compound	space group	method	electron effective mass [electron masses]
ReCdPb2O6	C2/m	ML-DFT (r2SCAN)	2.14
Ta2La5O12	Pban	ML-r2SCAN+U	4.5
TlRhSe2O8	P-3	ML-DFT (r2SCAN)	2.35
CdRb3Ge2Br9	P-3m1	ML-r2SCAN+rVV10	0.267